Formula  Space group  System  Method  Remark  Result
YTa2N4  Pnma  (001)-oriented surface  ML-r2SCAN  -  vacuum work function 3.27 eV
LiVP2Se6  C2  -  ML-r2SCAN+rVV10  -  mean κ_lat at 300 K with no phonon–isotope scattering (r2SCAN phonon BTE) 1.70 W/(m K)
Sr2InTaO6  Fm-3m  neutral Ta vacancy defect, Ta-rich regime  ML-r2SCAN  -  energy of formation 16.49 eV
SrZr0.75Ti0.25O3/Ba0.5Pb0.5HfO3 on Ba0.5Pb0.5TiO3(001)  -  -  an ML model of a dielectric-dependent hybrid+SOC  this method failed a lab check  band offset VBM(SrZr0.75Ti0.25O3) − VBM(Ba0.5Pb0.5HfO3) -0.79 eV